Estimates, from a fitted model

Columns: ML-estimated Debye temperature θ_D [K]; ML-estimated thermal conductivity λ [W m⁻¹ K⁻¹]; ML-estimated volume modulus [GPa]; ML-estimated formation enthalpy [eV/atom]; ML-estimated indentation hardness [GPa]
Ca<sub>0.85</sub>Sr<sub>0.15</sub>Fe<sub>4</sub>Sb<sub>12</sub>, 292 1.74 89 -0.19 4.2
Ti<sub>3</sub>Al<sub>0.4</sub>Ga<sub>0.6</sub>, 457 7.0 111 -0.31 6.9
nickel monocarbide (NiC), 559 32.5 222 0.16 9
Nb<sub>2</sub>Te<sub>3</sub>O<sub>14</sub>, 464 6.7 81 -1.69 8
Y<sub>2</sub>Fe<sub>15</sub>Co<sub>2</sub>, 372 15.8 123 -0.05 5.8
LuNi<sub>2</sub>Si<sub>0.06</sub>Sn<sub>0.94</sub>, 308 14.4 130 -0.57 4.9
BiAsPd<sub>5</sub>, 208 14.8 143 -0.36 3.1
K<sub>3</sub>ScSb<sub>12</sub>O<sub>3</sub>, 172 1.06 28.3 -0.74 2.3
LuGe<sub>2</sub>, 284 18.2 85 -0.62 3.2
P63/mmc ZrZnC, 499 18.8 149 -0.63 7.0
rhodium monophosphide (RhP), 415 15.4 192 -0.71 8
LaTe<sub>13</sub>, 160 2.97 27.5 -0.24 1.0
Mn<sub>2</sub>SbRh, 253 6.2 114 -0.34 3.7
Nb<sub>0.97</sub>Mo<sub>0.03</sub>, 272 40.5 176 -0.03 1.3
Sb<sub>9</sub>Se<sub>14</sub>, 176 1.00 30.6 -0.26 0.8
Tm2Ir2Pb, 193 15.8 125 -0.77 4.9